tetragonal Ti2Ni2GaSb [I-42d, No. 122], substitutional nitrogen impurity at the antimony site, optimal growth conditions for forming the defect
functional: ML-r²SCAN with HSE06 band edges
remark: further charges may be stable
ΔH_f (E_F = E_VBM + E_g/2): 6.31 eV